Estimates, from a fitted model

For each compound: ML-estimated static dielectric constant; ML-estimated fundamental band gap [eV]; ML-estimated polycrystalline bulk modulus [GPa]; ML-estimated thermal conductivity λ [W/(m K)]
ScH3 = 19 2.38 89 12
Sr2EuNbO6 = 32 3.46 132 2.4
ClH3Na4O3 = 5.5 5.33 21.1 3.7
Ti3SnO8 = 47 3.19 206 7.2
Cs3Au5F18 = 4.7 3.14 17.3 0.9
Mn1.7Ni0.3HoNbCe0.018O6.036 = 22 2.25 151 1.8
LiMg0.87Hg0.13PSe4 = 10 2.19 31.2 1.3
CsNaH4S2N2O6 = 5.6 6.30 21.3 0.8
Fe1.62Nb0.38O4 = 25 1.18 163 4.1
MgTi4N6 = 38 1.33 212 7.1
Li1.8Na0.2PbO3 = 17 2.70 86 2.2
O5SiSnSr = 15 5.11 110 3.0
Ba3SrNb2Ga2O12 = 29 3.68 151 2.4
SbTeAsSe2 (R-3m, #166) = 270 0.56 44.3 0.78
Sr2Al0.97Mo0.0712Ir0.8188O6 (C2/m) = 19 1.12 167 3.4
NdNbCd2O6 = 30 3.31 140 1.7
EuMnTeBr6 = 7.9 2.19 17.3 0.8
KPrMnS3 = 12 2.14 38.9 1.4
LiNbCoO4 = 16 2.61 123 2.2
SrNb2La2O9 = 42 4.09 109 1.2
EuTaHfO6 = 25 3.73 160 3.7
EuBi2IS4 (P4/mmm) = 28 1.02 39.5 0.79
Sr2GdNbO6 (I4/m) = 33 4.06 140 2.4
Sr3Ca2Ta4P2O20 = 22 4.38 102 1.4
Ba6Nd3EuTa5O24 = 33 2.94 117 1.6
Pb0.9Mg0.1TiO3 = 100 3.70 78 2.2
Mn0.3Co0.7TeMoO6 = 14 2.58 61 1.7
LaFeOS2 = 22 1.22 79 2.2
Cr2NiSe4 = 19 0.63 66 1.8
TbSnNbO6 = 20 3.78 162 2.9
ZnB2O4 = 6.8 6.36 195 14
Y2Se3 = 14 2.22 55 2.6